# Approximate values from a learned model for possibly hypothetical materials (not first-principles results)

crystal, space group, system, theory, remark, result
Ir7CeMg8F48, R-3, -, ML-HSE06, -, predicted band gap 1.24 eV
BaCaLaSbO6, P-1, (112) surface, ML-r2SCAN, -, adsorption energy of S by r2SCAN -0.55 eV
RbTmS2(10-14)/Hf3Al3C5(0001) interface, -, -, ML-r2SCAN+rVV10, this method failed a lab check, work of separation 1.19 J/m²
Ta2Sr4Te9, P21, -, ML-r2SCAN, without LO-TO splitting, highest zone-center phonon 208 cm⁻¹
ZrLa2Te5 (10-14), R3, from the bulk band edges, ML-HSE06, -, ionization energy 4.96 eV
amorphous Si73Y27 oxide, -, -, an ML model of a learned potential, -, density 2.99 g/cm³
Ag2In2ZnGeS9, Imm2, "Mg-on-Zn substitution, in the growth that favours it most", ML-r2SCAN with HSE06 band edges, further charges may be stable, formation energy with Fermi level in mid gap 0.12 eV
film of tantalum(110) on bismuth oxide (010), -, -, ML-r2SCAN+rVV10, this method failed a lab check, work of separation 3.09 J/m²
ZrLaGe2, P4/mmm, -, ML-r2SCAN, -, predicted band gap 0.00 eV
Ir3CrSr4O12 (0 1 0), P-1, -, ML-r2SCAN, -, adsorption energy of Cl by r2SCAN -1.52 eV
amorphous Zr0.7Nb0.3O1.31N0.56 on GaN, -, -, ML-r2SCAN with hybrid band edges, a learned potential made the glass; this method failed a lab check, electron barrier 0.28 eV
Bi4Au2Ba (0 4 1), Cmmm, -, ML-r2SCAN+rVV10, -, surface energy 0.52 J/m²
BiNiTaO6, P42nm, at 300 K, ML-r2SCAN+U, -, isotopically pure lattice thermal conductivity 8.2 W/(m K)
amorphous Ti58In32Pb10 oxide, -, -, ML-r2SCAN+rVV10, a learned potential made the glass, formation energy -2.78 eV/atom
amorphous Sb54Y46 oxide, -, -, ML-HSE06, a learned potential made the glass, predicted gap with tail states 4.06 eV
amorphous SiB0.163C0.122N0.755 (2.865 g/cc), -, -, ML-r2SCAN, a learned potential made the glass, static dielectric constant 12.5